At the ML-r2SCAN+rVV10 level, body-centered cubic Na(110) on top of orthorhombic RuAs2(010) shows a shortest distance across of 2.82 Å.
According to ML-HSE06, tetragonal AgLiAl2S4 in I-42m has a density of 3.02 g/cm³.